Estimates for ideal, clean interfaces

ML-estimated r2SCAN+rVV10 predicts that tetragonal ZrO2(100) covered by cementite-type Cr3C(010) (remark: this method failed a lab check: work of separation) has a work of separation (WoS) of 2.71 J/m^2. ML-estimated r2SCAN+rVV10 gives cubic HfO2(111) covered by bcc Li(110) (remark: this method failed a lab check: work of separation) a work of separation (WoS) of 1.22 J/m^2. ML-estimated r2SCAN+rVV10 predicts that SiO2(001) [I-42d] covered by hcp Tl(0001) (remark: this method failed a lab check: work of separation) has a work of separation (WoS) of 0.72 J/m^2. ML-estimated r2SCAN+rVV10 gives P-6m2 MoP(10-10) on I4/mmm Sr4As2O(001) (remark: this method failed a lab check: work of separation) a work of separation (WoS) of 1.04 J/m^2. ML-estimated r2SCAN+rVV10 gives cubic Li3Sb(100) covered by cubic RbCaF3(100) a work of separation (WoS) of 1.14 J/m^2. ML-estimated r2SCAN+rVV10 gives orthorhombic Ni2Ge(100) covered by cubic Nb3Pt(100) a work of separation (WoS) of 3.94 J/m^2. ML-estimated r2SCAN+rVV10 predicts that I-42d SiO2(001) on Fd-3m MgIn2S4(100) has a work of separation (WoS) of 1.42 J/m^2. ML-estimated r2SCAN+rVV10 predicts that rhombohedral Bi2Se3(0001) covered by rhombohedral Ba2NF(01-12) has a work of separation (WoS) of 0.57 J/m^2. ML-estimated r2SCAN+rVV10 gives R-3c Ni3C(01-12) on R-3m PdCoO2(0001) a work of separation (WoS) of 4.4 J/m^2. ML-estimated r2SCAN+rVV10 predicts that trigonal Ag2BaS2(0001) covered by cubic V3Ge(111) (remark: this method failed a lab check: work of separation) has a work of separation (WoS) of 2.24 J/m^2. ML-estimated r2SCAN+rVV10 gives Ca(001) on Ta-ended Ta2B(001) (CuAl2 structure) (remark: this method has passed no lab check, and failed one on pairs that react) an interfacial cleavage energy of 2.05 J/m^2. ML-estimated r2SCAN+rVV10 predicts that orthorhombic ZrPtGe(100) covered by FeB-type ZrGe(110) has a work of separation (WoS) of 3.31 J/m^2. ML-estimated r2SCAN+rVV10 predicts that Pm-3m ZrRu(110) on P4/mcc TaTe4(100) has a work of separation (WoS) of 1.74 J/m^2. ML-estimated r2SCAN+rVV10 predicts that the CuPd(110)–NaF(001) interface (remark: this method failed a lab check: a work of adhesion's change between two substrates) has an interfacial cleavage energy of 0.48 J/m^2. ML-estimated r2SCAN+rVV10 predicts that tetragonal AlInP2(100) [zincblende (110)] covered by cubic Li2Te(111) has a work of separation (WoS) of 0.5 J/m^2. ML-estimated r2SCAN+rVV10 gives Fm-3m Rh(111) on Fm-3m Na2Se(111) (remark: this method failed a lab check: work of separation) a work of separation (WoS) of 0.84 J/m^2.